Estimated by a model fitted to DFT

Compound; Symmetry; Case; Theory; Result
wurtzite GaN; P63mc; Si_Ga substitution paired with a Be interstitial; estimated HSE06; pair binding energy (Si_Ga(+1) + Be_i(+2) + 2 e⁻ → Si_Ga–Be_i(+1)) -0.2 eV
diamond; -; complex of Sb on the C site and Sn in place of one C atom; surrogate HSE06; binding energy (positive if they attract) (Sb_C(+1) + Sn_C(0) + h⁺ → Sb_C–Sn_C(+2)) -3.04 eV
α-quartz SiO2; -; Cu on Si's site next to Mg on Si's site; surrogate HSE06; energy gain upon Cu_Si(-2) + Mg_Si(-2) → Cu_Si–Mg_Si(-4) -1.97 eV
bixbyite Y2O3; -; Ga on Y's site next to a vacancy of Y; estimated HSE06; binding energy (positive if they attract) (Ga_Y(0) + v_Y(-3) → Ga_Y–v_Y(-3)) 0.42 eV
CuAu-type InGaAs2; -; Mo on In's site next to Re on Ga's site, an ordered alloy; ML-predicted HSE06; energy gain upon Mo_In(+1) + Re_Ga(+1) → Mo_In–Re_Ga(+2) -0.15 eV
germanium; -; nearest-neighbor pair of a Cr_i interstitial and interstitial carbon; ML-HSE06; binding energy (positive if they attract) (between neutral defects) 1.86 eV
monoclinic ZrO2; P21/c; substitutional As on the O site in the first coordination shell of substitutional Y on the Zr site; ML-predicted HSE06; fixed-charge binding energy for As_O(+5) + Y_Zr(-1) → As_O–Y_Zr(+4) 1.31 eV
β-Ga2O3; -; Ag on Ga's site next to interstitial Li; estimated HSE06; complex binding energy with E_F at the host's own trapped hole's level 0.07 eV
bulk 2H-WS2; -; Ge substituting for W in the first coordination shell of Nb at a site normally held by W; surrogate HSE06; binding energy in the neutral charge state -0.09 eV
m-HfO2; -; Na interstitial next to Y occupying one Hf site; ML-HSE06; energy released by the reaction Y_Hf(-1) + Na_i(-1) → Y_Hf–Na_i(-2) 0.02 eV
α-Al2O3; R-3c; complex of Ge replacing an Al atom and a Te atom occupying an O site; ML-predicted HSE06; binding energy (positive if they attract) (Ge_Al(+1) + Te_O(0) → Ge_Al–Te_O(+1)) 0.67 eV
4H-SiC; -; complex formed by vanadium at the Si position and an interstitial K atom; ML-estimated HSE06 hybrid DFT; binding energy for neutral defects (energy cost of separating the pair) 2.13 eV
h-BN; P63/mmc; 1NN complex of Zn occupying one B site with the B_N substitutional defect; ML-predicted HSE06; association energy for B_N(-2) + Zn_B(-1) → B_N–Zn_B(-3) -1.28 eV
hexagonal La2O3; -; nearest-neighbour pair of substitutional F on the O site and the Cd_La substitutional defect; ML-estimated HSE06; defect-pair binding energy for Cd_La(0) + F_O(+1) → Cd_La–F_O(+1) 0.27 eV
2H-MoS2; P63/mmc; nearest-neighbor pair of an O atom occupying a S site and a Cl atom occupying a S site; ML-predicted HSE06; energy gain upon Cl_S(+1) + O_S(0) → Cl_S–O_S(+1) 0.16 eV
zinc-blende GaAs; -; complex of P occupying one Ga site and As at a site normally held by Ga at nearest-neighbour separation; ML-HSE06; binding energy (positive if they attract) (As_Ga(+1) + P_Ga(+1) → As_Ga–P_Ga(+2)) 0.37 eV
InGaZnO4; P2/m; complex of a Zn vacancy and an extra, interstitial O atom, an ordered alloy; surrogate HSE06; binding energy (positive if they attract) (between neutral defects) 1.99 eV
quartz-type GeO2; -; extra Cr atom between lattice sites adjacent to the Cl_O substitutional defect; ML-HSE06; reaction energy gain for Cl_O(0) + Cr_i(0) → Cl_O–Cr_i(0) 0.93 eV
2H-WSe2; P63/mmc; Fe on W's site next to In on W's site; ML-HSE06; equilibrium binding energy at the valence band's top 0.17 eV
zincite (ZnO); -; Ga substituting for Zn and interstitial C side by side; ML-predicted HSE06; fixed-charge binding energy (q = +3) -1.18 eV
zircon, ZrSiO4; -; boron atom occupying a silicon site paired with a molybdenum atom occupying a silicon site; ML-estimated HSE06; binding energy of the complex formed via B_Si(0) + Mo_Si(+2) → B_Si–Mo_Si(+2) 0.22 eV
cubic InP; F-43m; Si at an In site beside substitutional Hf on the In sublattice; ML-predicted HSE06; pair binding energy for a Fermi level at the valence band's top -0.3 eV
rock-salt MgO; -; Y at a site normally held by Mg directly beside the Al_Mg substitutional defect; surrogate HSE06; stabilization energy of the pair in Al_Mg(+1) + Y_Mg(0) → Al_Mg–Y_Mg(+1) 0.1 eV
silicon; -; complex of the Ag_Si substitutional defect and one Si atom in an interstitial position at nearest-neighbour separation; ML-predicted HSE06; pair binding energy (Ag_Si(-1) + Si_i(0) → Ag_Si–Si_i(-1)) 2.84 eV